A fitted model's guesses for real and hypothetical materials

amorphous Al64Co36 oxide was studied in ML-r2SCAN (remark: a learned potential made the glass), where its static dielectric constant equals 10.3. amorphous W$_{20.2}$B$_{12.9}$O$_{40.8}$N$_{26.1}$ was studied in ML-r2SCAN (remark: a learned potential made the glass), where its static dielectric constant equals 12.1. Within ML-r2SCAN, amorphous (Sc$_{0.8}$Bi$_{0.2}$)$_2$O$_3$ (remark: a learned potential made the glass) is found to have a static dielectric constant of 22.6. amorphous Al68Ge27Si5 oxide was studied in ML-r2SCAN (remark: a learned potential made the glass), where its static dielectric constant equals 8.5. Within ML-r2SCAN, amorphous Ta46N33C21 at 2.552 g/cm³ (remark: a learned potential made the glass) is found to have a static dielectric constant of 16.9. amorphous Al$_{13.1}$Hf$_{12.1}$Si$_{10.3}$O$_{64.5}$ was studied in ML-r2SCAN (remark: a learned potential made the glass), where its static dielectric constant equals 9.7. Within ML-r2SCAN, amorphous Ti60Hf40 oxynitride with 5% N (remark: a learned potential made the glass) is found to have a static dielectric constant of 25.7. amorphous W95La5 oxide was studied in ML-r2SCAN (remark: a learned potential made the glass), where its static dielectric constant equals 11.9. amorphous zinc-antimony-tellurium-selenium (63 at.% Zn, 6 at.% Sb, 19 at.% Te and 12 at.% Se) was studied in ML-r2SCAN (remark: a learned potential made the glass), where its static dielectric constant equals 17.3. amorphous Y$_{23.1}$Hf$_{18.9}$O$_{29}$N$_{29}$ was studied in ML-r2SCAN (remark: a learned potential made the glass), where its static dielectric constant equals 22.0. amorphous Zn$_{16.7}$Hf$_{12.7}$Al$_{5.7}$Ga$_{5.7}$O$_{59.2}$ was studied in ML-r2SCAN (remark: a learned potential made the glass), where its static dielectric constant equals 14.3. amorphous ITZO (In:Sn:Zn = 66:20:14) was studied in ML-r2SCAN (remark: a learned potential made the glass), where its static dielectric constant equals 15.7. Within ML-r2SCAN, amorphous Al85Co15 oxide (remark: a learned potential made the glass) is found to have a static dielectric constant of 9.2. amorphous Hf$_{22.4}$Al$_{10}$Zr$_{7.6}$O$_{30}$N$_{30}$ was studied in ML-r2SCAN (remark: a learned potential made the glass), where its static dielectric constant equals 22.3. Within ML-r2SCAN, amorphous La$_{36.7}$Mg$_{2.9}$Ca$_{2.1}$O$_{54.8}$N$_{3.5}$ (remark: a learned potential made the glass) is found to have a static dielectric constant of 26.1. Within ML-r2SCAN, amorphous Cr69Sc31 oxynitride with 24% N (remark: a learned potential made the glass) is found to have a static dielectric constant of 17.9. amorphous Sn48La39S13 oxide was studied in ML-r2SCAN (remark: a learned potential made the glass), where its static dielectric constant equals 16.6. amorphous IGTO (Sn:Ga:In = 78:15:7) was studied in ML-r2SCAN (remark: a learned potential made the glass), where its static dielectric constant equals 14.4. Within ML-r2SCAN, amorphous Sn$_{18}$Ge$_{9.3}$Zr$_6$O$_{66.7}$ (remark: a learned potential made the glass) is found to have a static dielectric constant of 13.9. Within ML-r2SCAN, amorphous arsenic-selenium (19 at.% As and 81 at.% Se) (remark: a learned potential made the glass) is found to have a static dielectric constant of 9.5. amorphous Si$_{32.7}$Sn$_{1.7}$O$_{59}$N$_{6.6}$ was studied in ML-r2SCAN (remark: a learned potential made the glass), where its static dielectric constant equals 4.53. Within ML-r2SCAN, amorphous Si27N42H31 at 2.543 g/cm³ (remark: a learned potential made the glass) is found to have a static dielectric constant of 6.45. amorphous Si$_{12.7}$La$_{12.4}$Zr$_{10.3}$O$_{64.6}$ was studied in ML-r2SCAN (remark: a learned potential made the glass), where its static dielectric constant equals 16.1. Within ML-r2SCAN, amorphous Y36Sc25La25W14 oxide (remark: a learned potential made the glass) is found to have a static dielectric constant of 20.7. amorphous Lu73B27 oxide was studied in ML-r2SCAN (remark: a learned potential made the glass), where its static dielectric constant equals 12.7. Within ML-r2SCAN, amorphous Cu85Al8Zr7 oxide (remark: a learned potential made the glass) is found to have a static dielectric constant of 14.0. Within ML-r2SCAN, amorphous Al$_{15.1}$Hf$_{13.6}$Si$_{7.2}$O$_{64.2}$ (remark: a learned potential made the glass) is found to have a static dielectric constant of 10.9. amorphous Si81P19 oxynitride with 6% N was studied in ML-r2SCAN (remark: a learned potential made the glass), where its static dielectric constant equals 4.16. Within ML-r2SCAN, amorphous arsenic-antimony-selenium-sulfur (15 at.% As, 51 at.% Sb, 6 at.% Se and 28 at.% S) (remark: a learned potential made the glass) is found to have a static dielectric constant of 29.6. Within ML-r2SCAN, amorphous Nb$_{18.6}$Ti$_{6.7}$W$_{3.8}$O$_{71}$ (remark: a learned potential made the glass) is found to have a static dielectric constant of 22.5. Within ML-r2SCAN, amorphous Al$_{29.4}$Ca$_{13.2}$O$_{57.4}$ (remark: a learned potential made the glass) is found to have a static dielectric constant of 9.6. Within ML-r2SCAN, amorphous Ba$_{26.2}$Mg$_{16.1}$Sc$_{8.1}$O$_{40.2}$N$_{9.4}$ (remark: a learned potential made the glass) is found to have a static dielectric constant of 17.2.